Estimated by a model fitted to DFT

Formula & Space group & Case & Functional & Remark & Result \\
\hline
monoclinic HfO2 & P21/c & Sc at a Hf site beside a P_O substitution & estimated HSE06 & shallow levels aren't counted & ε(+4/+2) measured down from the conduction band edge 3.51 eV \\
3C-SiC & F-43m & 1NN complex of the Cr_i defect with one Zn atom in place of a host Si atom & surrogate HSE06 & shallow levels aren't counted & ε(0/-1) referenced to the valence band edge 2 eV \\
HfZrO4 & Pc & Re_Hf substitution beside a Mn atom occupying a Zr site, an ordered alloy & estimated HSE06 & - & binding energy (positive if they attract) (Fermi level at mid-gap) 0.71 eV \\
wurtzite AlN & P63mc & interstitial N atom in the first coordination shell of a single Li atom replacing Al & surrogate HSE06 & - & binding energy for Li_Al(0) + N_i(+2) → Li_Al–N_i(+2) 3.26 eV \\
wurtzite ZnO & - & H interstitial paired with interstitial K & estimated HSE06 & - & binding energy evaluated at the conduction band's bottom -0.33 eV \\
tetragonal SrTiO3 & - & Ca at a site normally held by Ti as a nearest neighbour of Ag at a site normally held by Ti & surrogate HSE06 & - & binding energy for all-neutral constituents 0.46 eV \\
rutile SnO2 & P42/mnm & C_O-Cu_i pair & surrogate HSE06 & - & association energy for C_O(+4) + Cu_i(+1) → C_O–Cu_i(+5) -0.92 eV \\
wurtzite GaN & - & nearest-neighbor pair of P on the N site and Cu at a Ga site & estimated HSE06 & shallow levels aren't counted & transition level above valence band (+4/+3) 0.14 eV \\
α-Al2O3 & - & substitutional Re on the Al sublattice beside a F_O substitution & estimated HSE06 & - & binding energy (positive if they attract) (F_O(+1) + Re_Al(+4) → F_O–Re_Al(+5)) -1.83 eV \\
c-In2O3 & - & Y on In's site next to Zn on In's site & ML-HSE06 & shallow levels aren't counted & ε(0/-1) above the valence band maximum 0.89 eV \\
anatase TiO2 & - & Sr_Ti substitution paired with a W_Ti substitution & ML-predicted HSE06 & - & binding energy of the complex formed via Sr_Ti(-2) + W_Ti(+2) → Sr_Ti–W_Ti(0) 0.48 eV \\
hexagonal La2O3 & - & extra, interstitial iron atom beside carbon substituting for lanthanum & ML-estimated HSE06 & - & binding energy (positive if they attract) (C_La(-1) + Fe_i(0) → C_La–Fe_i(-1)) 2.03 eV \\